Estimated by a model fitted to DFT

Q: What does surrogate r2SCAN+rVV10 give for the hexagonal NiSb(101̄1)/hexagonal Sm(0001) interface?
A: The ideal work of separation (W_sep) is 3.04 J/m^2.

Task: estimate the surrogate r2SCAN+rVV10 result for Pm-3m YbHg(100) on Fd-3m Ge(111) (remark: this method failed a lab check: work of separation).
Answer: ideal work of separation (W_sep) 2.71 J/m^2

Q: What does surrogate r2SCAN+rVV10 give for Cmcm KCuO2(010) on P312 SrGeTeO6(11-20)?
A: The ideal work of separation (W_sep) is 0.4 J/m^2.

Q: What does surrogate r2SCAN+rVV10 give for the cubic ScAl₃(100)/zircon-type ZrSiO₄(110) interface (remark: this method failed a lab check: work of separation)?
A: The ideal work of separation (W_sep) is 1.3 J/m^2.

Task: estimate the surrogate r2SCAN+rVV10 result for the cubic ZrRu(111)/B₂₇-TiB(101) interface.
Answer: ideal work of separation (W_sep) 4.93 J/m^2

Q: What does surrogate r2SCAN+rVV10 give for the hexagonal ZrNi₃(101̄0)/tetragonal TiH₂(101) interface?
A: The ideal work of separation (W_sep) is 3.23 J/m^2.

Task: estimate the surrogate r2SCAN+rVV10 result for the rhombohedral Ti₅Al₂C₃(0001)/cubic LuMg(111) interface.
Answer: ideal work of separation (W_sep) 2.85 J/m^2

Q: What does surrogate r2SCAN+rVV10 give for a Cu(111) coating on C54-structured TiSi₂(001) (remark: this method has passed no lab check, and failed one on pairs that react)?
A: The separation work is 3.1 J/m^2.

Task: estimate the surrogate r2SCAN+rVV10 result for the delafossite PtCoO₂(011̄2)/monazite NdPO₄(001) interface (remark: this method failed a lab check: work of separation).
Answer: ideal work of separation (W_sep) 1 J/m^2

Task: estimate the surrogate r2SCAN+rVV10 result for Fd-3m ZrMo2(111) on P4/mmm CoPt(100).
Answer: ideal work of separation (W_sep) 5.06 J/m^2

Task: estimate the surrogate r2SCAN+rVV10 result for the body-centered tetragonal In(101)/rhombohedral LiCoO₂(0001) interface (remark: this method failed a lab check: work of separation).
Answer: ideal work of separation (W_sep) 0.69 J/m^2

Q: What does surrogate r2SCAN+rVV10 give for the fcc Rh(100)/tetragonal WSi₂(001) interface?
A: The ideal work of separation (W_sep) is 5.53 J/m^2.

Task: estimate the surrogate r2SCAN+rVV10 result for Im-3m Nb(110) on P6/mmm TiB2(10-12).
Answer: ideal work of separation (W_sep) 5.1 J/m^2

Q: What does surrogate r2SCAN+rVV10 give for Cmcm TiSi2(021) on R-3m GeSb2Te4(0001) (remark: this method failed a lab check: work of separation)?
A: The ideal work of separation (W_sep) is 0.52 J/m^2.

Q: What does surrogate r2SCAN+rVV10 give for the orthorhombic Cu₂SnTe₃(010)/cubic LaPb₃(110) interface?
A: The ideal work of separation (W_sep) is 1.08 J/m^2.

Task: estimate the surrogate r2SCAN+rVV10 result for Im-3m Mo(100) on P4/mmm NbRu(101).
Answer: ideal work of separation (W_sep) 4.91 J/m^2

Q: What does surrogate r2SCAN+rVV10 give for the CsCl-type TmTl(111)/hexagonal Mo₂GaC(0001) interface?
A: The ideal work of separation (W_sep) is 3.23 J/m^2.

Task: estimate the surrogate r2SCAN+rVV10 result for the cubic LuPd(100)/cubic CdTe(100) interface (remark: this method failed a lab check: work of separation).
Answer: ideal work of separation (W_sep) 1.97 J/m^2

Q: What does surrogate r2SCAN+rVV10 give for P63mc MoN(10-11) on Cmce LaOS(110) (remark: this method failed a lab check: work of separation)?
A: The ideal work of separation (W_sep) is 2.04 J/m^2.

Task: estimate the surrogate r2SCAN+rVV10 result for the hexagonal Ru(101̄0)/hexagonal CaAgAs(101̄0) interface (remark: this method failed a lab check: work of separation).
Answer: ideal work of separation (W_sep) 3.1 J/m^2

Task: estimate the surrogate r2SCAN+rVV10 result for the Ruddlesden-Popper Ba₂ZrS₄(001)/tetragonal RuIn₃(001) interface.
Answer: ideal work of separation (W_sep) 0.8 J/m^2

Task: estimate the surrogate r2SCAN+rVV10 result for Pmmn RuB2(001) on P6/mmm TiB2(10-11).
Answer: ideal work of separation (W_sep) 3.6 J/m^2

Q: What does surrogate r2SCAN+rVV10 give for the tetragonal LaCuOS(001)/cubic GaSb(100) interface?
A: The ideal work of separation (W_sep) is 1.29 J/m^2.

Task: estimate the surrogate r2SCAN+rVV10 result for the cubic ZrN(100)/tetragonal Mo₅Ge₃(110) interface.
Answer: ideal work of separation (W_sep) 2.38 J/m^2

Q: What does surrogate r2SCAN+rVV10 give for the tetragonal NbP(001)/L12 NbIr₃(111) interface?
A: The ideal work of separation (W_sep) is 5.14 J/m^2.

Q: What does surrogate r2SCAN+rVV10 give for P-3m1 TiS2(0001) on Pnma SrCO3(001)?
A: The ideal work of separation (W_sep) is 0.35 J/m^2.

Q: What does surrogate r2SCAN+rVV10 give for the cubic FeRh(111)/cubic LaNi₂(100) interface?
A: The ideal work of separation (W_sep) is 3.38 J/m^2.

Q: What does surrogate r2SCAN+rVV10 give for Fm-3m Pt(100) on P63/mmc Pr(0001)?
A: The ideal work of separation (W_sep) is 4.67 J/m^2.

Q: What does surrogate r2SCAN+rVV10 give for the tetragonal Mo₂B(001)/tetragonal BaTe₃(001) interface (remark: this method failed a lab check: work of separation)?
A: The ideal work of separation (W_sep) is 2.92 J/m^2.

Task: estimate the surrogate r2SCAN+rVV10 result for the cubic Rb₃AuO(100)/Ruddlesden-Popper Ca₃Ti₂O₇(100) interface.
Answer: ideal work of separation (W_sep) 0.5 J/m^2

Q: What does surrogate r2SCAN+rVV10 give for Pnma PdGe(111) on R-3m RbNdO2(0001) (remark: this method failed a lab check: work of separation)?
A: The ideal work of separation (W_sep) is 0.57 J/m^2.

Q: What does surrogate r2SCAN+rVV10 give for the cubic Ir(100)/monoclinic ZrTe₃(101̄) interface?
A: The ideal work of separation (W_sep) is 2.77 J/m^2.